In₈SbAs₇ (F4̄3m), selenium dopant on an antimony site (SeSb) by ML-DD-RSH-CAM (remark: further charges may be stable) -> (0/+1) defect level above the top of the valence band 0.33 eV
Ir₂S₃ (Pbcn), bromine dopant on a sulfur site (BrS) by ML-HSE06 (remark: further charges may be stable) -> (0/+1) defect level above the top of the valence band 1.65 eV
Ge₂SeS (Pmc2₁), fluorine dopant on a selenium site (FSe) by ML-HSE06 (remark: further charges may be stable) -> (0/+1) defect level above the top of the valence band 1.13 eV
AuLaBaSeS₂ (Cmcm), zirconium dopant on a lanthanum site (ZrLa) by ML-r2SCAN+rVV10 with HSE06 band edges (remark: further charges may be stable) -> (0/+1) defect level above the top of the valence band 1.79 eV